ML-r2SCAN+rVV10 with HSE06 band edges predicts that Fm-3m SnF3(100) on F-43m ZnSe(110) has a valence band offset E$_{v}$(film) − E$_{v}$(substrate) of -2.0 eV.
ML-r2SCAN with HSE06's shift gives amorphous silicon tantalum oxide (Si$_{0.89}$Ta$_{0.11}$O$_{2.055}$) (remark: a learned potential made the glass; this method failed a lab check) a predicted Tauc bandgap E$_{g}$ of 5.9 eV.
ML-r2SCAN with HSE06 band edges predicts that O$_{\mathrm{Sb}}$ in Y$_{3}$Cu$_{3}$Sb$_{4}$ in I$\bar{4}$3d (under the most favorable growth conditions for the defect) (remark: further charges may be stable) has a formation energy (E$_{F}$ = E$_{g}$/2) of 4.0 eV.
ML-HSE06 hybrid DFT gives InGeAuSe3S in R3c an electronic contribution to the dielectric constant of 6.6.
ML-r2SCAN0 gives Mg$_{2}$Ge in Fm$\bar{3}$m a predicted band gap E$_{g}$ of 1.3 eV.
ML-HSE06 hybrid DFT gives BaSrNdSbO$_{6}$ in F$\bar{4}$3m (remark: 4f levels left out) a predicted band gap E$_{g}$ of 5.5 eV.
ML-r2SCAN+rVV10 with HSE06 band edges predicts that P4/mmm NbRu(110) on P42/mnm MgSb2O6(101) (remark: this method failed a lab check) has an E$_{c}$ − E$_{F}$ at the interface of -0.1 eV.
ML-HSE06 hybrid DFT predicts that Cs$_{2}$Li$_{2}$NdAgSe$_{4}$ in Fmm2 has an electronic contribution to the dielectric constant of 4.8.